Estimates for ideal, clean interfaces

1. Al₃Sc(111)/V-terminated A15-type V₃Si(001) stack: estimated r²SCAN+rVV10 (remark: this method has passed no lab check, and failed one on pairs that react) reversible work per unit area to separate the interface into two free surfaces 3.26 J m⁻²
2. Pnma Sr₂Ge(100)/Cmcm MgTi₂O₅(110) interface: estimated r²SCAN+rVV10 work per unit area to separate the interface into two free surfaces 1.26 J m⁻²
3. I4/mmm Bi₂O₂Se(112)/Pbcm TlF(100) interface: estimated r²SCAN+rVV10 work per unit area to separate the interface into two free surfaces 0.35 J m⁻²
4. Fddd TiSi₂(001)/Pm3̄m YMg(111) interface: estimated r²SCAN+rVV10 work per unit area to separate the interface into two free surfaces 2.43 J m⁻²
5. I4̄2d CuInSe₂(110)/F4̄3m TiCoSb(110) interface: estimated r²SCAN+rVV10 work per unit area to separate the interface into two free surfaces 2.03 J m⁻²
6. Fm-3m NaCl(100) on Fm-3m K2SnCl6(110): estimated r²SCAN+rVV10 work per unit area to separate the interface into two free surfaces 0.11 J m⁻²
7. P3̄m1 BaMg₂Sb₂(101̄1)/P4̄2₁m AgYTe₂(100) interface: estimated r²SCAN+rVV10 work per unit area to separate the interface into two free surfaces 0.34 J m⁻²
8. Pmmn CuTe(001)/Im3̄m Na(100) interface: estimated r²SCAN+rVV10 work per unit area to separate the interface into two free surfaces 1 J m⁻²
9. I4/mmm WSi₂(110)/Pm3̄m BaMoO₃(100) interface: estimated r²SCAN+rVV10 work per unit area to separate the interface into two free surfaces 2.33 J m⁻²
10. P63/mmc Ta2AlC(0001) on I4/mmm In(101): estimated r²SCAN+rVV10 work per unit area to separate the interface into two free surfaces 3.28 J m⁻²
11. I4/mmm Bi₂O₂Se(103)/P4mm PbTiO₃(100) interface: estimated r²SCAN+rVV10 work per unit area to separate the interface into two free surfaces 1.19 J m⁻²
12. AgMg(110)/rock salt-type HfN(001) stack: estimated r²SCAN+rVV10 (remark: this method has passed no lab check, and failed one on pairs that react) reversible work per unit area to separate the interface into two free surfaces 1.76 J m⁻²
13. Ti(0001)/B-terminated aluminium diboride-type MgB₂(101̄4) stack: estimated r²SCAN+rVV10 (remark: this method has passed no lab check, and failed one on pairs that react) reversible work per unit area to separate the interface into two free surfaces 3.57 J m⁻²
14. Hf(0001) on ZnO(10−10) (wurtzite structure): estimated r²SCAN+rVV10 (remark: this method failed a lab check: a work of adhesion's change between two substrates) reversible work per unit area to separate the interface into two free surfaces 2.93 J m⁻²
15. Pm3̄m ScPt(110)/P3̄m1 CaMg₂Sb₂(0001) interface: estimated r²SCAN+rVV10 (remark: this method failed a lab check: work of separation) work per unit area to separate the interface into two free surfaces 1.37 J m⁻²
16. Ga(010)/SiO₂(101) (α-cristobalite type) stack: estimated r²SCAN+rVV10 (remark: this method failed a lab check: a work of adhesion's change between two substrates) reversible work per unit area to separate the interface into two free surfaces 0.24 J m⁻²
17. Pm-3m RuAl(110) on Fd-3m ZrW2(110): estimated r²SCAN+rVV10 work per unit area to separate the interface into two free surfaces 4.92 J m⁻²
18. Fm3̄m Ac(111)/Pm3̄m ZrIr₃(110) interface: estimated r²SCAN+rVV10 work per unit area to separate the interface into two free surfaces 4.21 J m⁻²
19. Imma BaAg₂(011)/Cmcm NiB(010) interface: estimated r²SCAN+rVV10 work per unit area to separate the interface into two free surfaces 1.8 J m⁻²
20. I4/mmm Y₂BiO₂(103)/I4/mmm WSi₂(110) interface: estimated r²SCAN+rVV10 work per unit area to separate the interface into two free surfaces 1.68 J m⁻²
21. Pm3̄m YPd₃(110)/P4₂/mnm MnF₂(100) interface: estimated r²SCAN+rVV10 (remark: this method failed a lab check: work of separation) work per unit area to separate the interface into two free surfaces 1.61 J m⁻²
22. Cmcm TiSi₂(010)/Fm3̄m Rh(111) interface: estimated r²SCAN+rVV10 work per unit area to separate the interface into two free surfaces 5.12 J m⁻²
23. P6₃/m Nb₃S₄(101̄0)/I4̄2d AgGaS₂(101) interface: estimated r²SCAN+rVV10 (remark: this method failed a lab check: work of separation) work per unit area to separate the interface into two free surfaces 1.22 J m⁻²
24. Im-3m Mo(110) on P-4m2 AlInP2(100) [zincblende (110)]: estimated r²SCAN+rVV10 (remark: this method failed a lab check: work of separation) work per unit area to separate the interface into two free surfaces 2.89 J m⁻²